Q: What does ML-DFT-r2SCAN give for ordered Sr$_{0.5}$Ca$_{0.5}$BiS$_2$ (space group P2/m, No. 10)?
A: The plasma frequency is 3.6 eV.

Q: What does ML-HSE06+SOC give for the interface of InGaAs (In content 50%) with In$_{0.3125}$Al$_{0.5625}$Ga$_{0.125}$As, pseudomorphic on GaAs(001) (remark: this method failed a lab check)?
A: The electron barrier from the first layer into the second is 0.6 eV.

Task: estimate the ML-DFT-r2SCAN result for amorphous SiO2/HfO2 with an oxide layer of 50% Cs and 50% Sc (remark: a learned potential made the glass; this method failed a lab check; the HfO2 is largely crystalline).
Answer: threshold shift -1.09 V

Q: What does ML-DFT-HSE06 give for Li$_3$AsNiO$_5$ (space group Pna2$_1$, No. 33)?
A: The static permittivity is 7.

Q: What does ML-DFT-HSE06 give for an arsenic-for-selenium substitution (As$_{\mathrm{Se}}$) in SiSe$_2$ (space group P2$_1$/c, No. 14) (remark: further charges may be stable)?
A: The transition level above valence band (0/-1) is 1.7 eV.

Task: estimate the ML-DFT-r2SCAN result for the ordered Hf$_{1.5}$Zr$_{4.5}$Pd$_2$O (10$\bar{1}$1) surface (space group R$\bar{3}$m, No. 166).
Answer: adsorption energy of NH3 by r2SCAN -1.3 eV

Q: What does ML-r2SCAN+rVV10 with HSE06 band edges give for Fm-3m KI(100) on Pnma BaH2(001), fit 2?
A: The valence offset (film less substrate) is -0.9 eV.

Q: What does ML-DFT-HSE06 give for the C$_{10}$H$_{10}$MnN$_8$O$_6$ (101) surface (space group P$\bar{1}$, No. 2) (from the bulk band edges)?
A: The ionization energy is 6.3 eV.

Task: estimate the ML-DFT-r2SCAN result for Pt$_6$TiNi$_5$ (space group Immm, No. 71).
Answer: energy of formation -0.4 eV/atom

Task: estimate the ML-DFT-r2SCAN result for PtKRbH$_2$ (space group I4mm, No. 107).
Answer: hole mass 2.4 m_e

Q: What does ML-r2SCAN+rVV10 give for YCaSrKTe$_4$ (space group P2/m, No. 10) (temperature: 300)?
A: The mean lattice thermal conductivity with one isotope of each element at 300 K by the Boltzmann equation in r2SCAN is 4 W/(m K).

Task: estimate the ML-r2SCAN+U result for Pb$_3$CoCa$_5$O$_{15}$ (space group P2$_1$, No. 4) (remark: without LO-TO splitting).
Answer: top optical phonon 689 cm-1

Task: estimate the ML-r2SCAN+rVV10 result for yttrium orthoaluminate (100) (orthorhombic perovskite type) with a niobium(110) overlayer (remark: this method failed a lab check).
Answer: work of separation 1.9 J/m²

Task: estimate the ML-DFT-r2SCAN result for glassy Si$_{0.87}$Ge$_{0.13}$O$_{0.21}$N$_{1.19}$ (remark: a learned potential made the glass).
Answer: static dielectric constant 8

Task: estimate the ML-DFT-HSE06 result for a neutral oxygen-site vacancy (V$_{\mathrm{O}}$) in BeGd$_3$As$_3$O$_{13}$ (space group P2, No. 3) (O-rich).
Answer: defect formation energy 2.3 eV

Task: estimate the ML-r2SCAN+rVV10 with HSE06 band edges result for sodium fluoride (001) (rock salt type) with a lead(001) overlayer.
Answer: electron barrier 4.1 eV